Estimated by a model fitted to DFT

Crystal & Symmetry & Case & Functional & Remark & Result \\
\hline
α-Al$_2$O$_3$ & - & complex formed by substitutional boron on the aluminum site and substitutional sulfur on the oxygen site & ML-predicted HSE & - & binding energy (positive if they attract) (B_Al(0) + S_O(+2) → B_Al–S_O(+2)) 1.94 eV \\
β-Ga$_2$O$_3$ & - & complex formed by substitutional aluminum on the gallium site and substitutional rhenium on the gallium site & ML-HSE & shallow levels aren't counted & transition level above valence band (+1/0) 3.61 eV \\
zincblende BN & - & complex formed by substitutional magnesium on the boron site and substitutional scandium on the boron site & estimated HSE & - & binding energy (positive if they attract) (Mg_B(0) + Sc_B(0) → Mg_B–Sc_B(0)) 0.42 eV \\
zincblende InP & F$\bar{4}$3m, cubic & complex formed by substitutional lutetium on the indium site and an oxygen interstitial defect & ML-estimated HSE & - & binding energy (positive if they attract) (between neutral defects) 0.34 eV \\
cubic GaAs & - & complex formed by substitutional tellurium on the arsenic site and an oxygen interstitial defect & estimated HSE & - & binding energy (positive if they attract) (Te_As(+1) + O_i(0) → Te_As–O_i(+1)) 0.05 eV \\
2H-WSe2 & P63/mmc & B on W's site next to interstitial F & ML-HSE & shallow levels aren't counted & transition level above valence band (-2/-3) 1.17 eV \\
quartz (SiO$_2$) & P3$_2$21, trigonal & complex formed by substitutional aluminum on the silicon site and substitutional beryllium on the silicon site & ML-HSE & - & binding energy (positive if they attract) (Al_Si(0) + Be_Si(0) → Al_Si–Be_Si(0)) 1.42 eV \\
baddeleyite-type HfO$_2$ & - & complex formed by substitutional copper on the hafnium site and a hafnium vacancy & estimated HSE & - & binding energy (positive if they attract) (Cu_Hf(-2) + v_Hf(-4) → Cu_Hf–v_Hf(-6)) -0.69 eV \\